These calculated values have been blurred a little, so none is exact

| Compound | Symmetry | Case | Theory | Remark | Result |
|---|---|---|---|---|---|
| α-Al2O3 | - | nearest-neighbour configuration of one C atom in place of a host O atom and a vacancy left by a missing O atom | approximate HSE06 | the host may rearrange around C_O–v_O(-3); a lower state of C_O–v_O(-3) may be missing | binding energy (positive if they attract) (C_O(-2) + v_O(-1) → C_O–v_O(-3)) 0.59 eV |
| β-Ga2O3 | - | first-neighbour pair formed by Si at a site normally held by Ga and the Zn-on-Ga substitution | approximate HSE06 | - | energy gain upon Si_Ga(+1) + Zn_Ga(0) → Si_Ga–Zn_Ga(+1) 0.11 eV |
| rutile GeO2 | P42/mnm | Sb_Ge-V_O complex | approximate HSE06 | - | transition level above valence band (+3/+1) 1.22 eV |
| β-Si3N4 | - | vacancy-mediated As_N (V_N partner) carrying total charge +1 | approximate r2SCAN | - | migration enthalpy (along [0 0 1]) 4.84 eV |
| monoclinic HfO2 | - | nearest-neighbour configuration of Sc on the Hf sublattice and F substituting for O | approximate HSE06 | - | binding energy, neutral complex from neutral partners 5.72 eV |
| α-quartz SiO2 | - | single Ga atom replacing Si with the Hf-on-Si substitution as its nearest neighbour | approximate HSE06 | Ga_Si–Hf_Si(0) has rearranged away from the named sites; Ga_Si–Hf_Si(-1) is lower with its parts further apart | distance of the 0/-1 level below the conduction band 5.82 eV |
| SnO2 | - | interstitial N atoms, q = +1, rutile, unpaired electrons: 2 | approximate HSE06 | If the spin changes on the way, to 0 unpaired electrons, the barrier in r2SCAN could be as low as 1.06 eV; If the spin changes on the way, to 0 unpaired electrons, the barrier in HSE06 could be as low as 1.03 eV | hopping barrier for long-range diffusion (along [1 -1 0]) 2.31 eV |
| wurtzite AlN | P63mc | S_N-Ti_Al complex | approximate HSE06 | - | binding energy in the neutral charge state 1.81 eV |
| 4H-SiC | - | substitutional Sc on the Si site with the Ge_Si substitutional defect as its nearest neighbour | approximate HSE06 | - | E_B (neutral) 0.29 eV |
| zinc-blende GaP | F-43m | Cd_Ga-V_P pair | approximate HSE06 | - | transition level above valence band (-1/-2) 2.05 eV |
| silicon | - | complex of Au in place of one Si atom and a Na atom at an interstitial site | approximate HSE06 | - | ε(-1/-2) − E_V 1.08 eV |
| bixbyite Y2O3 | - | interstitial O directly beside one Si atom in place of a host Y atom | approximate HSE06 | - | transition level above valence band (+1/-1) 1.31 eV |
| InGaZnO4 | P2/m | complex of N at an O site and a vacancy on the In site, an ordered alloy | approximate HSE06 | N_O–v_In(+2) may not be converged; the host may rearrange around N_O(+2); the host may rearrange around v_In(0) | energy released by the reaction N_O(+2) + v_In(0) → N_O–v_In(+2) 6.48 eV |
| HfZrO4 | Pc | Mg at a Hf site paired with substitutional Mg on the Hf sublattice, an ordered alloy | approximate HSE06 | the host may rearrange around Mg_Hf–Mg_Hf(-2); Mg_Hf–Mg_Hf(-4) can rearrange into a lower defect; Mg_Hf–Mg_Hf(-4) may not be converged | -2/-4 ionization level above the VBM 1.81 eV |
| C | Fd-3m | As atom occupying a C site paired with As in place of one C atom | approximate HSE06 | - | fixed-charge binding energy (q = +2) -3.43 eV |
| monoclinic ZrO2 | - | La_Zr-Ti_Zr complex | approximate HSE06 | - | energy gain upon La_Zr(-1) + Ti_Zr(0) → La_Zr–Ti_Zr(-1) 0.14 eV |
| A-La2O3 | - | nearest-neighbour configuration of one N atom in place of a host O atom and N occupying one O site | approximate HSE06 | the host may rearrange around N_O(+2); the host may rearrange around N_O(+1); a level of N_O–N_O may be missing | pair binding energy at total charge +3 3.76 eV |
| Ge | Fd-3m | Sn_Ge–V_Ge pair carrying total charge -1, diamond-cubic, unpaired electrons: 1 | approximate r2SCAN | At the lowest form or the saddle a carrier is only weakly bound, and spreads over much of the supercell; The program warned of excitonic_instability at the lowest form or on the highest hop, so an electronic state may not be the lowest | migration barrier (in all three dimensions) 1.03 eV |
| bixbyite Sc2O3 | - | Al_Sc-V_Sc complex | approximate HSE06 | - | fixed-charge binding energy for Al_Sc(0) + v_Sc(0) → Al_Sc–v_Sc(0) 0.23 eV |
| rhombohedral LaAlO3 | R-3c | Sr on the La site beside Mg at an Al site | approximate HSE06 | - | neutral complex dissociation energy 0.78 eV |
| alpha-GaN | - | Al on Ga's site next to B on Ga's site | approximate HSE06 | - | ε(+1/0) referenced to the valence band edge -0.2 eV |
| bixbyite In2O3 | - | complex of a Mg atom occupying an In site and a missing In atom | approximate HSE06 | the host may rearrange around Mg_In–v_In(+1) | +1/0 charge-state transition energy above the VBM 0.83 eV |
| bulk 2H-WS2 | - | substitutional Mo on the W site and C at a site normally held by S side by side | approximate HSE06 | - | position of the 0/-1 level above the VBM 0.41 eV |